{"formula": "PTeY2", "sg": "P6_3/mmc, hexagonal", "xc": "ML-r2SCAN+rVV10", "plasma frequency [eV]": 3.43}